Task: estimate the ML-r2SCAN+rVV10 result for the (210) surface of SiSeF8 (F-43m).
Answer: ionisation energy 9.38 eV